Surrogate-model predictions

[ML-estimated r2SCAN+rVV10] CaCu5-type YCo5(11-21)/trigonal MgI2(0001) interface (remark: this method failed a lab check: work of separation): work of separation = 0.49 J/m²
[ML-estimated r2SCAN+rVV10] C2/m Hf2Te(001) on Im-3m Li(100): work of separation = 1.05 J/m²
[ML-estimated r2SCAN+rVV10] cubic V3Si(100)/cubic InSb(100) interface (remark: this method failed a lab check: work of separation): work of separation = 2.64 J/m²
[ML-estimated r2SCAN+rVV10] cubic TaN(100)/tetragonal W5Si3(100) interface: work of separation = 2.05 J/m²
[ML-estimated r2SCAN+rVV10] Pm-3m TlCl(100) on Pnma GeS(001): work of separation = 0.24 J/m²
[ML-estimated r2SCAN+rVV10] C15 ScNi2(110)/cubic SrZrO3(100) interface (remark: this method failed a lab check: work of separation): work of separation = 2.55 J/m²
[ML-estimated r2SCAN+rVV10] bcc W(100)/γ-AgI(110) interface (remark: this method failed a lab check: work of separation): work of separation = 1.83 J/m²
[ML-estimated r2SCAN+rVV10] tetragonal InGaSb2(100) [zincblende (110)]/cubic GaSb(110) interface: work of separation = 1.3 J/m²
[ML-estimated r2SCAN+rVV10] cubic Ni3Ge(111)/orthorhombic RuP2(010) interface (remark: this method failed a lab check: work of separation): work of separation = 3.09 J/m²
[ML-estimated r2SCAN+rVV10] cubic NiAl(111)/cubic Si(111) interface (remark: this method failed a lab check: work of separation): work of separation = 3.92 J/m²
[ML-estimated r2SCAN+rVV10] tetragonal MnPd(110)/rhombohedral RbYS2(10-11) interface (remark: this method failed a lab check: work of separation): work of separation = 0.77 J/m²
[ML-estimated r2SCAN+rVV10] Pnnm CuSe2(010) on F-43m NbRuSb(110) (remark: this method failed a lab check: work of separation): work of separation = 1.73 J/m²
[ML-estimated r2SCAN+rVV10] P4/mmm TaRu(101) on Pnma PtSi(011): work of separation = 3.45 J/m²
[ML-estimated r2SCAN+rVV10] Fm-3m ErSb(100) on P4/mmm CuAu(110): work of separation = 1.8 J/m²
[ML-estimated r2SCAN+rVV10] Fd-3m Bi2Ir2O7(110) on Fm-3m Cu(110): work of separation = 2.48 J/m²
[ML-estimated r2SCAN+rVV10] tetragonal VNi3(112)/monoclinic Ni3Sn4(100) interface: work of separation = 3.19 J/m²